Rough figures, taken from calculations and perturbed at random.

Note on cadmium-vacancy-assisted migration of cadmium-site beryllium in zinc-blende cadmium telluride (F-43m, doubly negative) (remark: The lowest form's or the saddle's largest moves, in the smaller cell and then in HSE06, add up to over 0.8 Å, so HSE06's value is less sure): energy of the highest saddle point for an impurity jump with approximate HSE06 is about 1.9 eV.
For silicon-vacancy-assisted migration of silicon-site gallium in diamond-cubic silicon (Fd-3m, net charge 0, unpaired electrons: 1), we find the approximate r2SCAN energy of the highest saddle point for an impurity jump to be about 0.03 eV.
The energy of the highest saddle point for an impurity jump for Sc migration by the vacancy mechanism in ZnSe (F-43m, zinc-blende, on Zn's site, paired with a vacancy of Zn, charge -1), according to approximate HSE06, is about 0.13 eV.
As for ruthenium-vacancy-assisted migration of ruthenium-site magnesium in hcp ruthenium metal (P6_3/mmc), the energy of the highest saddle point for an impurity jump with approximate r2SCAN comes out at about 0.65 eV.
If approximate r2SCAN is used for hafnium-vacancy-assisted migration of hafnium-site scandium in polar orthorhombic hafnium dioxide (Pca2_1, net charge -5) (remark: The guest and the vacancy have formal charges of one sign, so they may repel, and be kept together only by the definition; The r2SCAN search in 96 sites also met a path whose top is at only about 2.2 eV), the resulting energy of the highest saddle point for an impurity jump is about 1.60 eV.
With approximate r2SCAN, the energy of the highest saddle point for an impurity jump for N migration by the vacancy mechanism in SiC (F-43m, 3C, on C's site, paired with a vacancy of C, charge +2, unpaired electrons: 1) is 4.4 eV.
The value we adopt for the approximate r2SCAN energy of the highest saddle point for an impurity jump of aluminum-vacancy-assisted migration of aluminum-site hafnium in corundum aluminium oxide (R-3c, doubly negative) is 2.44 eV.
The value we adopt for the approximate r2SCAN energy of the highest saddle point for an impurity jump of nitrogen-vacancy-assisted migration of nitrogen-site arsenic in rock-salt zirconium mononitride (Fm-3m) is 3.4 eV.
Approximate r2SCAN predicts the energy of the highest saddle point for an impurity jump for nickel-vacancy-assisted migration of nickel-site zirconium in orthorhombic nickel monosilicide (Pnma) to be 0.76 eV.
The energy of the highest saddle point for an impurity jump that approximate HSE06 assigns to scandium-vacancy-assisted migration of scandium-site zinc in bixbyite scandium(III) oxide (Ia-3, net charge -4) (remark: The guest and the vacancy have formal charges of one sign, so they may repel, and be kept together only by the definition) is about 1.60 eV.
The energy of the highest saddle point for an impurity jump that approximate r2SCAN assigns to oxygen-vacancy-assisted migration of oxygen-site nitrogen in monoclinic hafnium dioxide (P2_1/c, singly negative) is about 3.50 eV.
